Output of a DFT surrogate for real and hypothetical materials:

CeV4O12 [Pbcn, no. 60], silicon substituting for vanadium
functional: ML-r2SCAN with HSE06 band edges
remark: further charges may be stable
(0/-) CTL above the VBM: 1.53 eV

Na3SbO3 [I-43m], interstitial H
functional: ML-r2SCAN with HSE06 band edges
remark: further charges may be stable
(0/-) CTL above the VBM: 2.74 eV

germanium oxide [P42/mnm, no. 136], nitrogen substituting for oxygen
functional: ML-r2SCAN with HSE06 band edges
remark: further charges may be stable
(0/-) CTL above the VBM: 2.32 eV

AgRhO2 [R-3m, no. 166], carbon substituting for oxygen
functional: ML-HSE06 hybrid DFT
remark: further charges may be stable
(0/-) CTL above the VBM: 1.31 eV

Ca5Bi3F [I4/mcm, no. 140], hydrogen at an interstitial site
functional: ML-DD-RSH-CAM
remark: further charges may be stable
(0/-) CTL above the VBM: 0.00 eV

B4Sb3As [P-43m, no. 215], vacancy on the boron sublattice
functional: ML-r2SCAN+rVV10 with HSE06 band edges
remark: further charges may be stable
(0/-) CTL above the VBM: 0.32 eV

ZnSnP2 [I-42d], interstitial P
functional: ML-r2SCAN with HSE06 band edges
remark: further charges may be stable
(0/-) CTL above the VBM: 1.17 eV

Ag2ZnIn2S5 [Cm], Ag vacancy
functional: ML-HSE06 hybrid DFT
remark: further charges may be stable
(0/-) CTL above the VBM: 0.09 eV

barium diselenide [P42/mnm, no. 136], vanadium substituting for selenium
functional: ML-PBE0
remark: further charges may be stable
(0/-) CTL above the VBM: 1.63 eV

CaMnF4 [Cmc21], Li on Mn's site
functional: ML-DD-RSH-CAM
remark: further charges may be stable
(0/-) CTL above the VBM: 3.51 eV

LN [R-3, no. 148], vacancy on the niobium sublattice
functional: ML-r2SCAN with HSE06 band edges
remark: further charges may be stable
(0/-) CTL above the VBM: 2.51 eV

zinc silicon diarsenide [I-42d, no. 122], lithium substituting for zinc
functional: ML-r2SCAN with HSE06 band edges
remark: further charges may be stable
(0/-) CTL above the VBM: 0.03 eV